Ni9O10 (space group P-1)
functional: ML-HSE06 hybrid DFT
electronic dielectric constant: 6.00

CrGeWO7 (space group P-1, no. 2)
functional: ML-r²SCAN+U and HSE06
electronic dielectric constant: 5.58

SnAlCuSe4 (space group P21/m, no. 11)
functional: ML-r2SCAN meta-GGA
electronic dielectric constant: 9.4

W2Mg2SrBa3O12 (space group P1, no. 1)
functional: ML-HSE06 hybrid DFT
electronic dielectric constant: 4.02

Al2GeO5 (space group P-1, no. 2)
functional: ML-PBE0
electronic dielectric constant: 3.07

Mo3VSn3SbO16 (space group P1, no. 1)
functional: ML-r²SCAN and HSE06
electronic dielectric constant: 4.65

Pb3Zr2TiO12 (space group P2/c)
functional: ML-r²SCAN and r²SCAN+rVV10
electronic dielectric constant: 5.89

Li2GeS3 (lithium metathiogermanate) (space group P21/c, no. 14)
functional: ML-r2SCAN meta-GGA
electronic dielectric constant: 4.51

Sc2SiPtPbO9 (space group P3m1, no. 156)
functional: ML-r²SCANh
electronic dielectric constant: 5.16

Rh4B6O15 (space group R3, no. 146)
functional: ML-r2SCAN meta-GGA
electronic dielectric constant: 5.30

CdCuAgSiSe4 (space group I-4, no. 82)
functional: ML-HSE06 hybrid DFT
electronic dielectric constant: 6.92

Ag2MgGeSeS3 (space group Cm)
functional: ML-r2SCAN meta-GGA
electronic dielectric constant: 6.16

C14H17NO (space group P-1, no. 2)
functional: ML-HSE06 hybrid DFT
electronic dielectric constant: 2.77

Hg2CaLi2Te4 (space group Cc, no. 9)
functional: ML-r2SCAN meta-GGA
electronic dielectric constant: 7.43

Al2Sr5Si3O14 (space group C2/c, no. 15)
functional: ML-r2SCAN meta-GGA
electronic dielectric constant: 2.99

Ba2MgIn12Fe6O48 (space group P21)
functional: ML-r²SCAN+U and HSE06
electronic dielectric constant: 4.27

Sm3AsS3 (space group P-1, no. 2)
functional: ML-HSE06 hybrid DFT
electronic dielectric constant: 7.62

finnemanite (Pb5As3O9Cl)
functional: ML-r2SCAN meta-GGA
high-frequency dielectric constant ε∞ (r2SCAN): 4.82

MnZnBaTe3 (space group Cmcm, no. 63)
functional: ML-HSE06 hybrid DFT
electronic dielectric constant: 7.62

Cs6AgTeCl11 (space group Immm)
functional: ML-r2SCAN meta-GGA
high-frequency dielectric constant ε∞ (r2SCAN): 2.97

PdBi8Si7O28 (space group P1, no. 1)
functional: ML-HSE06 hybrid DFT
electronic dielectric constant: 4.44

Sc2SeS2 (space group C2/c)
functional: ML-HSE06 hybrid DFT
electronic dielectric constant: 7.09

CuMn3Y2Na7Se10 (space group Pbcn, no. 60)
functional: ML-HSE06 hybrid DFT
electronic dielectric constant: 5.06

Al2Ge2S7 (space group Pmn21, no. 31)
functional: ML-r2SCAN meta-GGA
high-frequency dielectric constant ε∞ (r2SCAN): 4.77

BaZn5Te3As2Se6 (space group P-1)
functional: ML-r²SCAN and r²SCAN+rVV10
electronic dielectric constant: 8.2

LiSr2Fe2N3 (space group C2/c)
functional: ML-HSE06 hybrid DFT
electronic dielectric constant: 6.72

GdCu2SbPtS5 (space group P212121)
functional: ML-r2SCAN meta-GGA
electronic dielectric constant: 12.7

AgSi(SO4)2 (space group P1)
functional: ML-r²SCAN and PBEsol+U
electronic dielectric constant: 3.49

C2H4N2O2 (space group P2/c, no. 13)
functional: ML-r2SCAN meta-GGA
high-frequency dielectric constant ε∞ (r2SCAN): 2.82

Ge2TeSeS2 (space group P21)
functional: ML-r²SCAN and r²SCAN+rVV10
electronic dielectric constant: 6.49

Sc3NpB4O12 (space group C2, no. 5)
functional: ML-r²SCAN and PBEsol
electronic dielectric constant: 4.27

GdNaP4O12 (space group P21/c, no. 14)
functional: ML-r2SCAN meta-GGA
electronic dielectric constant: 2.61